Neural-network predictions for possibly hypothetical materials:

C5H4OS3 (No. 14) by ML-r2SCAN+rVV10 -> predicted dE_g/d ln V 1.30 eV
KH3PO3F (No. 14) by ML-r2SCAN + spin-orbit coupling -> r2SCAN-calculated gap including spin-orbit effects 7.19 eV